Estimates from a network trained on simulations

melt-quenched amorphous Si–Y–Al–O (19.2 at.% Si, 14.5 at.% Y, 2.5 at.% Al and 63.8 at.% O) by ML-r2SCAN with HSE06's shift (remark: a learned potential made the glass; this method failed a lab check) → estimated Tauc gap 6.4 eV
CaTiO3 (space group P4mm), Ca migration by the interstitial mechanism, charge: 2, path: the easiest by ML-r2SCAN on a learned potential's paths → migration barrier 0.6 eV